Learned estimates of DFT results (not simulated directly):

Calculations on Y$_{2}$InGe$_{3}$ (Pnma) with ML-DFT (r2SCAN) yield a predicted electronic band gap of 0.0 eV.
Calculations on Li$_{7}$MgCu$_{4}$Ni$_{3}$Si (P-42m) with ML-r²SCAN+rVV10 yield a predicted electronic band gap of 0.0 eV.